Rough figures, taken from calculations and perturbed at random

crystal	symmetry	case	functional	+1/-1 level relative to the VBM [eV]
monoclinic HfO2	P21/c	complex of a single H interstitial and Zr at a site normally held by Hf at nearest-neighbour separation	approximate HSE06	4.08